Nb2In3O7 (I4/mmm), (103) surface plane
functional: ML-r2SCAN
E_vac − E_F: 4.01 eV

FeMnSi (P3m1), (11-20) surface plane
functional: ML-r2SCAN
E_vac − E_F: 4.66 eV

Mg5Sc4Y (P4/mmm), (100) surface plane
functional: ML-r2SCAN
E_vac − E_F: 3.32 eV

SnGa2Y2 (Cmmm), (041) surface plane
functional: ML-r2SCAN
E_vac − E_F: 3.85 eV